At the ML-r²SCAN level, AlTlO₂ (space group P31m) shows an estimated energy gap of 2.7 eV.

At the ML-r²SCAN level, Ag₄Fe₅ (space group I4/mmm) shows an estimated energy gap of 0.0 eV.

At the ML-r²SCAN level, Ru₃GaRh₂Ca₂ (space group Cm) shows an estimated energy gap of 0.0 eV.

According to ML-r²SCAN, Mg₁₂Cu₇Sr₂ (space group I4/mcm) has an estimated energy gap of 0.0 eV.

According to ML-GGA-PBEsol, InTh₂Sb (space group R3̄m) has an estimated energy gap of 0.0 eV.

At the ML-r²SCAN level, Mn₁₂As (space group R3̄) shows an estimated energy gap of 0.0 eV.

According to ML-r²SCAN, Sr3Lu2O6 (space group I4/mmm) has an estimated energy gap of 3.1 eV.

At the ML-revTPSS level, Ta4CoC5 (space group I4/m) shows an estimated energy gap of 0.0 eV.

At the ML-GGA-PBEsol level, Zn₃Nb₂Ge (space group P6₃/mmc) shows an estimated energy gap of 0.0 eV.

According to ML-r²SCAN, RuGa16Sn15Fe24N8 (space group P1) has an estimated energy gap of 0.0 eV.

According to ML-r2SCAN+U, TaNiBiO₆ (space group P4₂nm) has an estimated energy gap of 1.3 eV.

According to ML-r2SCAN+rVV10, C28H24N8O10Sr (space group P-1) has an estimated energy gap of 2.5 eV.